Estimates, from a fitted model

Each compound, then its ML-estimated Debye θ [K]
titanium copper boride TiCu₀.₃₉₄B₁.₅₇₆ 850
ruthenium boride Ru₃B 440
Fe1.016Co0.9174Pd0.0586Al0.008 460
NaFeC2 410
intermetallic Y₃Pd₄Sn₄ 260
potassium nickel sulfide K₂Ni₃S₃ 250
BaSi₂Rh₂ 300
intermetallic Ca₂Pt₂Al 260
B8Ir11 300
intermetallic La₇Co₃ 150
barium bismuth chloride BaBiCl 160
strontium zinc phosphide Sr₂Zn₂P₃ 340
strontium copper sulfide SrCuS 330
B₃Fe₃GeTe₈ 220
ReSiAu 270
Rb₅LiTi₂NiO₈ 290